Machine-learning estimates, not calculations

Calculations on a defect pair of a substitutional C impurity at the N site and a substitutional C impurity at the N site in β-trisilicon tetranitride with estimated DFT-HSE06 yield a binding energy E_b (C_N (q = 0) + C_N (q = 0) ⇌ (C_N-C_N) (q = 0), energy cost of separating the pair) of 0.83 eV.
With ML-estimated DFT-HSE06, we obtain for a defect pair of a substitutional Zr impurity at the Al site and a substitutional Lu impurity at the Al site in α-aluminum(III) oxide (R3̄c) a binding energy E_b (Fermi level in the middle of the gap, energy cost of separating the pair) of 0.15 eV.
Calculations on Te on O's site next to interstitial O in monoclinic HfO2 (P21/c) with ML-DFT-HSE06 yield a binding energy E_b (Te_O (q = 0) + Oᵢ (q = 0) ⇌ (Te_O-Oᵢ) (q = 0), energy cost of separating the pair) of 2.15 eV.
With surrogate DFT-HSE06, we obtain for N on Ge's site next to interstitial Li in diamond-cubic Ge (Fd-3m) a binding energy E_b (neutral pair from neutral constituents, energy cost of separating the pair) of 1.35 eV.
With surrogate DFT-HSE06, we obtain for a defect pair of the F interstitial and a substitutional C impurity at the P site in cubic indium monophosphide (F4̄3m) a binding energy E_b (C_P (q = -1) + Fᵢ (q = -1) ⇌ (C_P-Fᵢ) (q = -2), energy cost of separating the pair) of -0.25 eV.
With ML-DFT-HSE06, we obtain for a defect pair of a substitutional N impurity at the Si site and a substitutional Mg impurity at the Si site in 4H-carborundum a binding energy E_b (Fermi level in the middle of the gap, energy cost of separating the pair) of 1.65 eV.
With ML-DFT-HSE06, we obtain for Na on B's site next to Ti on B's site in h-BN (P63/mmc) a binding energy E_b (Fermi level at the valence band maximum, energy cost of separating the pair) of 1.52 eV.
With estimated DFT-HSE06, we obtain for a defect pair of the K interstitial and a substitutional Y impurity at the Zr site in hafnium zirconate (HfZrO₄) (Pc) (an ordered alloy) a binding energy E_b (Y_Zr (q = -1) + Kᵢ (q = -1) ⇌ (Y_Zr-Kᵢ) (q = -2), energy cost of separating the pair) of 0.1 eV.
Calculations on a defect pair of a substitutional C impurity at the Zr site and a substitutional C impurity at the Zr site in monoclinic zirconium(IV) oxide with ML-predicted DFT-HSE06 yield a binding energy E_b (neutral pair from neutral constituents, energy cost of separating the pair) of 1.35 eV.
Calculations on Al on C's site next to interstitial N in C (Fd-3m) with estimated DFT-HSE06 yield a binding energy E_b (Al_C (q = +1) + Nᵢ (q = +1) ⇌ (Al_C-Nᵢ) (q = +2), energy cost of separating the pair) of 2.41 eV.
With ML-predicted DFT-HSE06, we obtain for a defect pair of a substitutional Ti impurity at the Zn site and a substitutional F impurity at the O site in wurtzite zinc monoxide a binding energy E_b (F_O (q = +1) + Ti_Zn (q = +2) ⇌ (F_O-Ti_Zn) (q = +3), energy cost of separating the pair) of -1.22 eV.
Calculations on a defect pair of a substitutional Li impurity at the Si site and a substitutional F impurity at the O site in alpha-quartz silicon(IV) oxide with ML-estimated DFT-HSE06 yield a binding energy E_b (F_O (q = +1) + Li_Si (q = -1) ⇌ (F_O-Li_Si) (q = 0), energy cost of separating the pair) of 3.43 eV.